Surrogate-model predictions

Compound & Symmetry & System & Theory & Remark & Trap depth E$_{c}$ − E$_{t}$ (+/0) [eV] \\
\hline
α-quartz SiO$_{2}$ & P3$_{2}$21 & rhenium-nitrogen pair (Re$_{\mathrm{Si}}$–N$_{\mathrm{i}}$) & ML-HSE06 & shallow levels aren't counted & 4.6 \\